{"formula": "92SiO2·8BaO glass", "xc": "ML-r2SCAN+rVV10", "remark": "a learned potential made the glass", "Young's modulus [GPa]": 62}
{"formula": "Cu26Si38O9H27 glass (mass density 2.686 g cm⁻³)", "xc": "ML-r2SCAN+rVV10", "remark": "a learned potential made the glass", "Young's modulus [GPa]": 139}
{"formula": "Hf0.81Ta0.19O1.323N0.515 glass", "xc": "ML-r2SCAN+rVV10", "remark": "a learned potential made the glass", "Young's modulus [GPa]": 157}
{"formula": "76HfO2·18WO3·6SiO2 glass", "xc": "ML-r2SCAN+rVV10", "remark": "a learned potential made the glass", "Young's modulus [GPa]": 107}
{"formula": "42.6Bi2O3·30.6Ga2O3·12Ta2O5·14.8PbO glass", "xc": "ML-r2SCAN+rVV10", "remark": "a learned potential made the glass", "Young's modulus [GPa]": 56}
{"formula": "Ge60Te15S25 glass", "xc": "ML-r2SCAN+rVV10", "remark": "a learned potential made the glass", "Young's modulus [GPa]": 44}
{"formula": "36.2Al2O3·42.5HfO2·21.3La2O3 glass", "xc": "ML-r2SCAN+rVV10", "remark": "a learned potential made the glass", "Young's modulus [GPa]": 116}
{"formula": "amorphous Zr25Si28Ti33Ta14", "xc": "ML-r²SCAN", "remark": "a learned potential made the glass; the modulus is about 15% above a fully relaxed glass's", "Young's modulus [GPa]": 137}
{"formula": "Fe67Co20Zr9Pb4 glass", "xc": "ML-r²SCAN", "remark": "a learned potential made the glass; the modulus is about 15% above a fully relaxed glass's", "Young's modulus [GPa]": 128}
{"formula": "36.4Ta2O5·57.1TiO2·6.4Al2O3 glass", "xc": "ML-r2SCAN+rVV10", "remark": "a learned potential made the glass", "Young's modulus [GPa]": 101}
{"formula": "amorphous Al16Se84", "xc": "ML-r2SCAN+rVV10", "remark": "a learned potential made the glass", "Young's modulus [GPa]": 16}
{"formula": "Ni51Zr42Si7 glass", "xc": "ML-r²SCAN", "remark": "a learned potential made the glass; the modulus is about 15% above a fully relaxed glass's", "Young's modulus [GPa]": 101}